ML-r2SCAN+U gives monoclinic TiTbRh2O6 (P2_1) (remark: 4f levels left out) an estimated energy band gap of 0.42 eV.
ML-DFT-r2SCAN gives cubic InZrCo2 (Fm-3m) an estimated energy band gap of 0.00 eV.
ML-DFT-r2SCAN gives monoclinic NiInSc4Mg (P2/m) an estimated energy band gap of 0.00 eV.
ML-DFT-r2SCAN gives trigonal Nb2InAuS4 (P-3m1) an estimated energy band gap of 0.00 eV.
ML-r2SCAN+U predicts that triclinic CuMn5P6O24 (P1) has an estimated energy band gap of 0.43 eV.
ML-DFT-r2SCAN gives monoclinic Ga2Au4Ba3 (C2/m) an estimated energy band gap of 0.00 eV.
ML-r2SCAN+rVV10 gives rhombohedral HgRb2Cs2S2 (R-3m) an estimated energy band gap of 2.32 eV.
ML-DFT-r2SCAN gives tetragonal La3AuCo12 (P4/mmm) an estimated energy band gap of 0.00 eV.
ML-DFT-r2SCAN predicts that orthorhombic Cu3AuFe3 (Pnma) has an estimated energy band gap of 0.00 eV.
ML-DFT-r2SCAN predicts that PdPt2S4 (Fd-3m) has an estimated energy band gap of 0.00 eV.
ML-r2SCAN+rVV10 gives monoclinic PtAgTe4 (C2/m) an estimated energy band gap of 0.00 eV.
ML-r2SCAN+rVV10 predicts that orthorhombic MnAgPbTe3 (Amm2) has an estimated energy band gap of 0.00 eV.
ML-DFT-r2SCAN gives monoclinic BiSi3 (P2_1/c) an estimated energy band gap of 0.00 eV.
ML-DFT-r2SCAN gives monoclinic CuK2F8 (C2/m) an estimated energy band gap of 0.49 eV.
ML-DFT-r2SCAN predicts that K2La(CO3)(PO4) (P21/m) has an estimated energy band gap of 5.08 eV.
ML-r2SCAN+rVV10 predicts that hexagonal ZnNiSc (P-62m) has an estimated energy band gap of 0.00 eV.
ML-revTPSS gives YLaSn4 (P6/mmm) an estimated energy band gap of 0.00 eV.
ML-DFT-r2SCAN predicts that RuPd2Pb6 (I4/mcm) has an estimated energy band gap of 0.00 eV.
ML-r2SCAN+U gives trigonal SnBa2O6 (P-31m) an estimated energy band gap of 2.52 eV.
ML-r2SCAN+U gives Na2CuSiO4 (P42/m) an estimated energy band gap of 2.26 eV.
ML-DFT-r2SCAN gives LaSiAl (P63/mmc) an estimated energy band gap of 0.00 eV.
ML-r2SCAN+rVV10 predicts that orthorhombic SnEu2S4 (Pbam) has an estimated energy band gap of 0.00 eV.
ML-DFT-r2SCAN gives orthorhombic Ga3Pd2Rh3 (Immm) an estimated energy band gap of 0.00 eV.
ML-DFT-r2SCAN predicts that hexagonal Al6Fe16GePd2 (P6_3/mmc) has an estimated energy band gap of 0.00 eV.